Ta3Cr3N (Fd-3m) | ML-r²SCAN | density of states at the Fermi level: 0.632 per eV per atom
La3Co3Zn (Cmcm) | ML-r²SCAN | density of states at the Fermi level: 0.666 per eV per atom
Ca5Ga3Ag10Sn2 (R3m) | ML-r²SCAN | density of states at the Fermi level: 0.350 per eV per atom
Mn3Ga5Fe4 (P-1) | ML-r²SCAN | density of states at the Fermi level: 0.462 per eV per atom
Ce3Co7Si2 (R-3m) | ML-r²SCAN | density of states at the Fermi level: 0.82 per eV per atom
Sr2Zn3Al4 (C2/m) | ML-r²SCAN | density of states at the Fermi level: 0.333 per eV per atom
La2Rh2In3 (C2/m) | ML-r²SCAN | density of states at the Fermi level: 0.563 per eV per atom
AsTa4W (C2/m) | ML-r²SCAN | density of states at the Fermi level: 0.517 per eV per atom
Ba3Ga2Cu (C2/m) | ML-r²SCAN | density of states at the Fermi level: 0.674 per eV per atom
SrNi3ZnAl (P4/mmm) | ML-r²SCAN | density of states at the Fermi level: 0.524 per eV per atom
ScCrSiGe (I4cm) | ML-r²SCAN | density of states at the Fermi level: 0.370 per eV per atom
Y2NiMg2Si4 (Cmmm) | ML-r²SCAN | density of states at the Fermi level: 0.296 per eV per atom
ZrRu (Pm-3m) | ML-r²SCAN | density of states at the Fermi level: 0.240 per eV per atom
Ga6CrRu (Pm-3) | ML-r²SCAN | density of states at the Fermi level: 0.322 per eV per atom
Al3Zn2Ga9Ni14Hg (P4/mbm) | ML-r²SCAN | density of states at the Fermi level: 0.413 per eV per atom
YZr4Co5 (P4/mmm) | ML-r²SCAN | density of states at the Fermi level: 0.457 per eV per atom
Ti2CoRh2PtAl2 (P-4m2) | ML-r²SCAN | density of states at the Fermi level: 0.499 per eV per atom
CrNi2Mo2O10 (Cmmm) | ML-r2SCAN+U | density of states at the Fermi level: 0.168 per eV per atom
Sb5S4 (R-3m) | ML-r²SCAN | density of states at the Fermi level: 0.246 per eV per atom
V3W3In2 (R32) | ML-r²SCAN | density of states at the Fermi level: 0.73 per eV per atom
RuWB3 (Cmcm) | ML-r²SCAN | density of states at the Fermi level: 0.247 per eV per atom
AgNiPdO4 (Imma) | ML-r2SCAN+U | density of states at the Fermi level: 0.151 per eV per atom
Ca2Rh3CuSn4 (P-4m2) | ML-r²SCAN | density of states at the Fermi level: 0.586 per eV per atom
ScP2S6 (R3) | ML-r2SCAN+rVV10 | density of states at the Fermi level: 0.625 per eV per atom
YAu2 (Imma) | ML-r²SCAN | density of states at the Fermi level: 0.516 per eV per atom
CaMgAu2Zn (I-4m2) | ML-r²SCAN | density of states at the Fermi level: 0.399 per eV per atom
Ca4Rh3H12 (Im-3m) | ML-r²SCAN | density of states at the Fermi level: 0.138 per eV per atom
As18OsPd3Ru2 (C2/m) | ML-r²SCAN | density of states at the Fermi level: 0.175 per eV per atom
Ba3Ag2Ga9 (Immm) | ML-r²SCAN | density of states at the Fermi level: 0.301 per eV per atom
NiAu6Zn2 (C2/m) | ML-r²SCAN | density of states at the Fermi level: 0.325 per eV per atom
Y4VCoGe6Ir8 (P1) | ML-r²SCAN | density of states at the Fermi level: 0.404 per eV per atom
ZrIn2Ga2 (P4/mbm) | ML-r²SCAN | density of states at the Fermi level: 0.414 per eV per atom